Within ML-r2SCAN, Mo3Ga on top of GaN(000-1) is found to have a specific interface energy γ_i of 1.91 J m⁻².
ZnAuAgY (F-43m) was studied in ML-r2SCAN, where its ω_p equals 6.07 eV.
Within ML-r2SCAN+U and HSE06, lanthanum orthovanadate (Cmcm) is found to have a clamped-ion dielectric permittivity ε(∞) of 3.52.
Within ML-r2SCAN+rVV10, Mg3TeS2 (Fdd2) (remark: without LO-TO splitting) is found to have a top zone-centre optical mode of 363 cm⁻¹.
Within ML-r2SCAN+rVV10, Sn2Ti5Te4 (R-3m) is found to have a shear modulus of 26.7 GPa.
InMn8Nb3 (P3m1) was studied in ML-r2SCAN, where its predicted band gap E_g equals 0.00 eV.
Within ML-r2SCAN, SnBaTe2 (P4/mmm) is found to have a predicted band gap E_g of 0.67 eV.
Nb3Se4 on c-BN(110) was studied in ML-r2SCAN with HSE06 band edges (remark: this method failed a lab check), where its Schottky barrier Φ_n equals 2.96 eV.
Within ML-r2SCAN, HfTi2O6 (C2/c) is found to have an isotopically pure average lattice thermal conductivity at 300 K (r2SCAN, BTE) of 4.6 W/(m·K).
Within ML-RPBE, the (0001) face of InMg3 (P6_3/mmc) is found to have a chlorine adsorption energy calculated with the RPBE functional of -1.65 eV.
The (112) face of Pa4GeP (P4/mcc) was studied in ML-r2SCAN, where its work function Φ equals 3.29 eV.
Within ML-HSE06 on a learned potential's paths, vacancy-mediated O self-diffusion in TcPO5 (C2/c) (ion charge: -2, path: the easiest) is found to have a diffusion barrier of 1.02 eV.
Within an ML model of a dielectric-dependent hybrid with spin–orbit coupling, the LaAlO3/KTaO3 interface grown on YScO3(001) (remark: this method failed a lab check) is found to have a valence band lineup (LaAlO3 measured from KTaO3) of 0.21 eV.
Be9C3N2 (I-4m2) was studied in ML-r2SCAN, quasi-harmonic to first order, where its mean linear thermal expansion coefficient at 300 K from r2SCAN equals 7.8 10⁻⁶/K.
SrMg2As2 (P-3m1) was studied in ML-HSE06, where its shear modulus equals 40.2 GPa.
Within ML-r2SCAN+rVV10, single-layer WSSe (Se side down)/TiTe2 is found to have an energy per unit area to separate the interface into unrelaxed slabs of 0.28 J m⁻².
amorphous SiO2-P2O5-MgO (molar ratio 81.3:7:11.8) was studied in ML-r2SCAN+rVV10 (remark: a learned potential made the glass), where its tensile modulus equals 66 GPa.
the Al0.625Ga0.375As0.9375P0.0625/Zn0.4375Mg0.5625S0.5625Te0.4375 interface grown on ZnSe(110) was studied in ML-HSE06 with spin–orbit coupling (remark: this method failed a lab check), where its conduction band lineup (Zn0.4375Mg0.5625S0.5625Te0.4375 measured from Al0.625Ga0.375As0.9375P0.0625) equals 0.03 eV.
Within ML-HSE06, a-Si0.44Sc0.42La0.14O1.382N0.225 (remark: a learned potential made the glass) is found to have a predicted bandgap with tail states of 4.61 eV.
Within ML-r2SCAN with HSE06 band edges, VSb2 on top of AlGaN2(000-1) (remark: this method failed a lab check) is found to have a Schottky barrier Φ_n of 1.93 eV.
La vacancy in BaLa2CdO5 (I4/mcm) was studied in ML-r2SCAN with HSE06 band edges (remark: further charges may be stable), where its (+1/0) donor level above the valence band equals 0.67 eV.
Within ML-r2SCAN+rVV10, HfBa2SiS6 (Fm-3m) is found to have an effective mass (holes) of 0.93 m0.
Within ML-r2SCAN, Sc5Si3 on Si(111), with segregated S is found to have a specific interface energy γ_i of -0.15 J m⁻².
Within ML-r2SCAN+rVV10 with HSE06 band edges, single-layer WSSe (S side down)/Rh(111) (remark: this method failed a lab check) is found to have a Schottky barrier Φ_n of 0.80 eV.
Within ML-r2SCAN, a neutral Rh vacancy in Ca3Ag2Rh9 (Immm) (Rh-rich) is found to have a formation energy E_f of 0.68 eV.
Within an ML model of the study of a defect (r2SCAN, against HSE06's band edges), the N_Se defect in Be4Te3Se (P-4m2) (remark: further charges may be stable) is found to have a defect formation energy at mid-gap under the most favorable growth conditions of 1.49 eV.
GaZnSe2 (P-3m1) was studied in ML-HSE06, where its predicted band gap E_g equals 1.53 eV.
Within ML-r2SCAN, amorphous Ta2O5–ZnO–TiO2–GeO2 (36.1 mol% Ta2O5, 24.5 mol% ZnO, 24.5 mol% TiO2, 15 mol% GeO2) (remark: a learned potential made the glass) is found to have a static dielectric constant of 18.0.
PtGe2 on Cd2SeTe(001) was studied in ML-r2SCAN, where its specific interface energy γ_i equals 0.73 J m⁻².
Within ML-r2SCAN, the V_Zr[0] defect in ScCu2Zr2 (P4_2/mnm) (Zr-rich chemical potentials) is found to have a formation energy E_f of 2.68 eV.
Within ML-r2SCAN, AlMg4Ba (Pmma) is found to have an ω_p of 3.03 eV.
rutile RuO2(110) deposited on rhombohedral Ba3Nb2O8(01-12), coincidence cell 2 was studied in ML-r2SCAN+rVV10 with HSE06 band edges (remark: this method failed a lab check), where its Schottky barrier Φ_n equals 3.81 eV.